{"compound": "Au-Pt-In-Bi compound AuPtIn2Bi4", "space_group": "No. 121", "method": "ML-r²SCAN+rVV10", "ρ [g cm⁻³]": 10}
{"compound": "Fe-Pd-Sn compound FePdSn", "space_group": "No. 62", "method": "ML-DFT (r2SCAN)", "ρ [g cm⁻³]": 9}
{"compound": "BeSiN2 (beryllium silicon nitride)", "space_group": "No. 8", "method": "ML-DFT (r2SCAN)", "ρ [g cm⁻³]": 3.2}
{"compound": "Ba-Sr-Pd compound Ba3SrPd2", "space_group": "No. 12", "method": "ML-r²SCAN+rVV10", "ρ [g cm⁻³]": 4.5}
{"compound": "Na4La3NpS8 (sodium lanthanum neptunium sulfide)", "space_group": "No. 166", "method": "ML-DFT (r2SCAN)", "ρ [g cm⁻³]": 4.1}
{"compound": "Hf3AsN", "space_group": "Cmcm", "method": "ML-DFT (r2SCAN)", "ρ [g cm⁻³]": 13}
{"compound": "Ba-Au-Al compound BaAuAl6", "space_group": "No. 123", "method": "ML-DFT (r2SCAN)", "ρ [g cm⁻³]": 4.8}
{"compound": "SrCuTeO6", "space_group": "Cmc21", "method": "ML-DFT (r2SCAN)", "ρ [g cm⁻³]": 5.4}